Machine-learning estimates, not calculations

Task: estimate the surrogate r2SCAN+rVV10 result for Sr-terminated SrMoO3(001) (cubic perovskite type) covered by Ti(0001) (remark: this method has passed no lab check, and failed one on pairs that react).
Answer: work of separation W_sep 1.9 J/m²